A fitted model's guesses (not first-principles results):

Calculations on bilayer Nb2PdTe6 with ML-r2SCAN+rVV10 (remark: this method failed a lab check) yield a work of separation of 0.360 J/m². With ML-r2SCAN+rVV10, we obtain for AgBiP₂Se₆ in bilayer form (remark: this method failed a lab check) a work of separation of 0.262 J/m². Calculations on bilayer VNi2S3 with ML-r2SCAN+rVV10 (remark: this method failed a lab check) yield a work of separation of 0.367 J/m². Calculations on bilayer Zr2AsS2 with ML-r2SCAN+rVV10 (remark: this method failed a lab check) yield a work of separation of 0.330 J/m². Calculations on SnLiSeH₃O₃ in bilayer form with ML-r2SCAN+rVV10 (remark: this method failed a lab check) yield a work of separation of 0.388 J/m². With ML-r2SCAN+rVV10, we obtain for BiTe₂ in bilayer form (remark: this method failed a lab check) a work of separation of 0.355 J/m². With ML-r2SCAN+rVV10, we obtain for NaNbCl₆ in bilayer form (remark: this method failed a lab check) a work of separation of 0.219 J/m². Calculations on MnC₄N₂H₈O₄ in bilayer form with ML-r2SCAN+rVV10 (remark: this method failed a lab check) yield a work of separation of 0.411 J/m². With ML-r2SCAN+rVV10, we obtain for Nb₂SiTe₄ in bilayer form (remark: this method failed a lab check) a work of separation of 0.327 J/m². Calculations on CoTe in bilayer form with ML-r2SCAN+rVV10 (remark: this method failed a lab check) yield a work of separation of 0.368 J/m². With ML-r2SCAN+rVV10, we obtain for bilayer CrZrSe2S6 (remark: this method failed a lab check) a work of separation of 0.292 J/m². Calculations on SnF₄ in bilayer form with ML-r2SCAN+rVV10 (remark: this method failed a lab check) yield a work of separation of 0.472 J/m². With ML-r2SCAN+rVV10, we obtain for bilayer MoCdTeS6 (remark: this method failed a lab check) a work of separation of 0.336 J/m². With ML-r2SCAN+rVV10, we obtain for RhBr₃ in bilayer form (remark: this method failed a lab check) a work of separation of 0.227 J/m². With ML-r2SCAN+rVV10, we obtain for bilayer ThTeS (remark: this method failed a lab check) a work of separation of 0.308 J/m². Calculations on WZnTeS₆ in bilayer form with ML-r2SCAN+rVV10 (remark: this method failed a lab check) yield a work of separation of 0.305 J/m². With ML-r2SCAN+rVV10, we obtain for CuC₂S₂O₆F₆ in bilayer form (remark: this method failed a lab check) a work of separation of 0.162 J/m². Calculations on BiSe₂ in bilayer form with ML-r2SCAN+rVV10 (remark: this method failed a lab check) yield a work of separation of 0.338 J/m². With ML-r2SCAN+rVV10, we obtain for bilayer MnAs2 (remark: this method failed a lab check) a work of separation of 0.437 J/m². With ML-r2SCAN+rVV10, we obtain for bilayer AgSbAs2Se6 (remark: this method failed a lab check) a work of separation of 0.315 J/m². With ML-r2SCAN+rVV10, we obtain for TaOsS₄ in bilayer form (remark: this method failed a lab check) a work of separation of 0.362 J/m². With ML-r2SCAN+rVV10, we obtain for FeI₂ in bilayer form (remark: this method failed a lab check) a work of separation of 0.216 J/m². Calculations on bilayer NbMg2S2 with ML-r2SCAN+rVV10 (remark: this method failed a lab check) yield a work of separation of 0.398 J/m². Calculations on Nb₃IrS₈ in bilayer form with ML-r2SCAN+rVV10 (remark: this method failed a lab check) yield a work of separation of 0.354 J/m².